Surrogate-model predictions:

Ni₉VCa₂ [P4/mmm] | ML-r2SCAN meta-GGA | ħω_p: 2.67 eV
BeZnTe₂ [Pmn2₁], substitutional Ti on the Zn site (Ti_Zn), under the most favorable growth conditions for the defect | ML-r2SCAN+rVV10 with HSE06 band edges (remark: further charges may be stable) | formation energy with the Fermi level at midgap: 1.51 eV
ZrS(001) [P4/nmm] on Rb₂Te(111) [Fm-3m] | ML-r2SCAN+rVV10 with HSE06 band edges (remark: this method failed a lab check) | n-SBH: 1.24 eV
P63/mmc BN(0001) on C2/m Sc2Si2O7(010) | ML-r2SCAN+rVV10 with HSE06 band edges | valence band offset Ev(film) − Ev(substrate): 0.29 eV
In₃TiTa₅As₃ [P4/mmm] | ML-DFT (PBEsol) | incompressibility: 124 GPa
C₁₆H₁₄CaO₈ [C2/c] | ML-r2SCAN+rVV10 | hole effective mass mp*: 9.1 mₑ
Sc2GeSe4 [R-3m] | ML-GW (G0W0@r2SCAN) | predicted bandgap: 1.83 eV
Rb₄SeSO₈ [C2/m], native Rb interstitial (Rbᵢ), under the most favorable growth conditions for the defect | ML-r2SCAN with HSE06 band edges (remark: further charges may be stable) | formation energy with the Fermi level at midgap: 1.31 eV
NaRe5Au3 [I4/mcm] | ML-r2SCAN meta-GGA | formation energy: 0.13 eV/atom
UNbTe3 [P21/m], U and Nb on each other's sites, charge: 0 | ML-r2SCAN+rVV10 | defect formation energy E_form of a closely spaced antisite pair: 1.38 eV
Al₃NaBaP₃ [C2/m] | ML-r2SCAN and r2SCAN+rVV10 | high-frequency dielectric constant: 8.7
ZnNa₆O₄ [R-3] | ML-r2SCANh (remark: without LO-TO splitting) | highest-frequency Γ mode without LO–TO splitting: 514 cm⁻¹
non-crystalline HfAlOxNy (Hf:Al = 69:31, O:N = 88:12) | ML-r2SCAN meta-GGA (remark: a learned potential made the glass) | static k value: 17.3
ZnV₆O₈ [Fm-3m], (111)-oriented surface | an ML model of the study of adsorption in HSE06 (starting from r2SCAN's structures) | adsorption energy E_ads of CO calculated with the HSE06 hybrid functional: -1.77 eV
Ga₃Zn₄Mg₂ [P-1] | ML-r2SCAN meta-GGA | ħω_p: 6.59 eV
Ga₈In₆Sc₄LaSr [P4/nmm] | ML-r2SCAN meta-GGA | ħω_p: 3.83 eV
Ti5NbC3 [C2/m], (010) surface | an ML model of the study of adsorption in HSE06 (starting from r2SCAN's structures) | ΔE_N* (HSE06): -2.67 eV
CuCo₃ [P-6m2] | ML-r2SCAN meta-GGA (remark: without LO-TO splitting) | highest-frequency Γ mode without LO–TO splitting: 294 cm⁻¹
BiGaO₃/AgTaO₃, coherently strained to (001)-oriented KNbO₃ | an ML model of a dielectric-dependent hybrid + SOC (remark: this method failed a lab check) | conduction band offset Ec(second layer) − Ec(first layer): 0.02 eV
Na2HfS3 [C2/m], S on Hf's site | ML-r2SCAN+rVV10 with HSE06 band edges (remark: further charges may be stable) | (+1/0) thermodynamic transition level above the valence band edge: 0.69 eV
Os₂SnO₆ [C2/c], O vacancy hopping, ion charge: -2, path: the easiest | ML-HSE06 on a learned potential's paths | barrier height for migration: 1.51 eV
amorphous Si51Bi27Te22 oxide | ML-r2SCAN with HSE06's shift (remark: a learned potential made the glass; this method failed a lab check) | predicted Tauc optical gap: 4.10 eV
Ga₀.₇₅In₀.₂₅As/In₀.₃₁₂₅Al₀.₃₁₂₅Ga₀.₃₇₅As, coherently strained to (001)-oriented GaAs | ML-HSE06 + SOC (remark: this method failed a lab check) | conduction band offset Ec(second layer) − Ec(first layer): 0.27 eV
NaBr(100) [Fm-3m]/BaSiF₆(10-10) [R-3m] interface | ML-r2SCAN+rVV10 with HSE06 band edges | valence band offset Ev(film) − Ev(substrate): 3.68 eV